Approximate values from a learned model for possibly hypothetical materials (not calculations)

ML-r2SCAN predicts that 59La$_{2}$O$_{3}$-41Al$_{2}$O$_{3}$ glass (mol%) (remark: a learned potential made the glass) has a static dielectric constant ε$_{0}$ of 18.9.